Surrogate-model predictions for real and hypothetical materials (not simulated directly):

Task: estimate the ML-hybrid DFT (HSE06) result for Ce on the Na site in Na3BP2 (P21/c) (remark: further charges may be stable).
Answer: trap level Et − Ev (0/−) 2.24 eV

Task: estimate the ML-HSE06 with spin-orbit coupling result for KNaO (P4/nmm).
Answer: predicted energy gap 3.95 eV

Task: estimate the ML-r2SCAN+rVV10 result for Al7Ga3TeSe12 (Cm) (remark: without LO-TO splitting).
Answer: highest phonon wavenumber at q = 0 (without LO–TO splitting) 439 1/cm

Task: estimate the ML-DFT (r2SCAN) result for a-Si0.53B0.28Ba0.19O0.7N0.646 (remark: a learned potential made the glass).
Answer: low-frequency dielectric constant 8.1

Q: What does ML-DFT (r2SCAN) give for Fe5NiIr4 (P4/mmm)?
A: The plasma energy is 4.07 eV.

Q: What does ML-DFT (r2SCAN) give for the (201) surface of La8InAl7O24 (P-1)?
A: The surface energy is 1.46 J m-2.

Task: estimate the ML-r2SCAN+rVV10 with HSE06 band edges result for R-3m CaCN2(01-12) on I-42d CuInS2(110).
Answer: valence band step from the substrate to the film -1.48 eV

Task: estimate the ML-DFT (r2SCAN) result for Cu5V2 (Cccm).
Answer: E_form 0.05 eV/atom

Q: What does ML-r2SCAN+rVV10 with HSE06 band edges give for a Cr(110) coating on V2O5(001)?
A: The Schottky barrier to the conduction band is 0.34 eV.

Task: estimate the ML-r2SCAN+rVV10 result for Mg2ZnAgS6 (P1).
Answer: E_form -0.80 eV/atom

Task: estimate the ML-DFT (r2SCAN) result for Sc2Ir4PtAlB2 (P4/mbm).
Answer: K0 241 GPa

Task: estimate the ML-r2SCAN+rVV10 result for C5H4BrNO3 (Fdd2).
Answer: CBM effective mass 6.9 m_0

Task: estimate the ML-DFT (r2SCAN) result for the Ba2ZnBiP (20-1) surface (P21/m).
Answer: r²SCAN adsorption energy of Cl -1.85 eV

Q: What does ML-r2SCAN+D3 give for amorphous Sb18Se82 (remark: a learned potential made the glass)?
A: The predicted band gap excluding tail states is 1.12 eV.

Q: What does ML-DFT (r2SCAN) give for CaGa2GeO6 (C2)?
A: The high-frequency dielectric constant is 3.38.

Q: What does ML-hybrid DFT (HSE06) give for CaPtW3O12 (P-1)?
A: The predicted energy gap is 2.72 eV.

Q: What does ML-DFT (r2SCAN) give for SnBAsO5 (P-42m) (at 300 K)?
A: The lattice contribution to thermal conductivity in the isotopically pure limit is 2.80 W/m-K.

Task: estimate the ML-DFT (r2SCAN) result for Sc2NiAuC (P4/mmm).
Answer: E_form -0.64 eV/atom

Q: What does ML-DFT (r2SCAN) give for Nb4GeC2N (P-6m2)?
A: The plasma energy is 5.03 eV.

Q: What does ML-r2SCAN+rVV10 give for the (10-11) surface of BaGaSbBr6 (R3) (from the bulk band edges)?
A: The ionisation energy is 6.13 eV.

Q: What does ML-r2SCAN+U give for the MgFeGaO4 (103) surface (P4122)?
A: The surface energy is 1.65 J m-2.

Task: estimate the ML-r2SCAN+rVV10 result for C16H17ClTc4OS (P-1).
Answer: CBM effective mass 12.9 m_0

Task: estimate the ML-DFT (r2SCAN) result for Rh2CuPt4 (C2/m).
Answer: predicted energy gap 0.00 eV

Q: What does ML-DFT (r2SCAN) give for Mn in Cu at 850 K?
A: The ΔG_seg at grain boundaries is -0.23 eV.

Q: What does ML-DFT (r2SCAN) give for K3UAlP14 (P1)?
A: The E_form is -0.46 eV/atom.

Task: estimate the ML-r2SCAN+U and HSE06 result for FeP2O6 (C2/c).
Answer: high-frequency dielectric constant 2.64

Q: What does ML-DFT (r2SCAN) give for Be(BrO3)2 (P21)?
A: The high-frequency dielectric constant is 2.96.

Q: What does ML-DFT (r2SCAN) give for HfPt3 on F-terminated diamond(001)?
A: The γ_int is -2.03 J m-2.

Task: estimate the ML-r2SCAN with HSE06 band edges result for RhSn2 deposited on SiGe(001) (remark: this method failed a lab check).
Answer: Schottky barrier to the conduction band 0.79 eV

Q: What does ML-r2SCAN+rVV10 give for NaCl(H2O)2 (2L) (remark: this method failed a lab check)?
A: The ideal work of separation is 0.443 J m-2.

Task: estimate the ML-r2SCAN+rVV10 result for P-4m2 AlGaAs2(112) [zincblende (110)] on I-42d CuInSe2(101) (remark: this method failed a lab check).
Answer: work of separation W_sep 0.83 J m-2

Q: What does an ML model of a dielectric-dependent hybrid + SOC give for KNbO3/PbHfO3 on SrTiO3(001) (remark: this method failed a lab check)?
A: The valence band step from the second layer to the first layer is -0.87 eV.